Surrogate-model predictions

{"compound": "P213 CoSi(111) on P-3m1 TiSe2(0001)", "method": "ML-estimated r2SCAN+rVV10", "W_sep [J/m²]": 1.94}
{"compound": "TiTc(110) (Pm-3m) grown on Nb3Pt(110) (Pm-3n)", "method": "ML-estimated r2SCAN+rVV10", "W_sep [J/m²]": 4.68}
{"compound": "Ti3Ge(101) (I-4) grown on SrTl(111) (Pm-3m)", "method": "ML-estimated r2SCAN+rVV10", "W_sep [J/m²]": 1.9}
{"compound": "Zr(0001)/HfO2(111) (baddeleyite type)", "method": "ML-estimated r2SCAN+rVV10", "remark": "this method failed a lab check: a work of adhesion's change between two substrates", "W_sep [J/m²]": 2.12}
{"compound": "Ru(10-10) (P63/mmc) grown on AuSn(10-10) (P63/mmc)", "method": "ML-estimated r2SCAN+rVV10", "W_sep [J/m²]": 3.16}
{"compound": "CsHgF3(100) (Pm-3m) grown on KZnF3(100) (Pm-3m)", "method": "ML-estimated r2SCAN+rVV10", "W_sep [J/m²]": 0.75}
{"compound": "GaAs(111)B (F-43m) grown on KDyS2(0001) (R-3m)", "method": "ML-estimated r2SCAN+rVV10", "W_sep [J/m²]": 0.64}
{"compound": "P42/mnm Ti2N(210) on Ibam SiSe2(110)", "method": "ML-estimated r2SCAN+rVV10", "remark": "this method failed a lab check: work of separation", "W_sep [J/m²]": 2.06}
{"compound": "Fd-3m LaMg2(100) on Fm-3m ScSe(100)", "method": "ML-estimated r2SCAN+rVV10", "W_sep [J/m²]": 0.99}
{"compound": "Ni(110) (Fm-3m) grown on LaRh2(100) (Fd-3m)", "method": "ML-estimated r2SCAN+rVV10", "W_sep [J/m²]": 3.27}
{"compound": "Pnma SnSe(100) on R-3m RbHoSe2(10-11)", "method": "ML-estimated r2SCAN+rVV10", "W_sep [J/m²]": 0.31}
{"compound": "WSi2(101) (I4/mmm) grown on Ba2HfS4(110) (I4/mmm)", "method": "ML-estimated r2SCAN+rVV10", "remark": "this method failed a lab check: work of separation", "W_sep [J/m²]": 1.1}
{"compound": "MgTe2(100) (Pa-3) grown on CaO(100) (Fm-3m)", "method": "ML-estimated r2SCAN+rVV10", "W_sep [J/m²]": 0.39}
{"compound": "Nb(110)/FeSi-type RhSi(001)", "method": "ML-estimated r2SCAN+rVV10", "remark": "this method has passed no lab check, and failed one on pairs that react", "W_sep [J/m²]": 3.86}
{"compound": "I41/amd ThCl4(101) on Fd-3m Ge(111)", "method": "ML-estimated r2SCAN+rVV10", "W_sep [J/m²]": 0.4}
{"compound": "Pbam Ti9Se2(010) on Fm-3m Ni(100)", "method": "ML-estimated r2SCAN+rVV10", "W_sep [J/m²]": 3.89}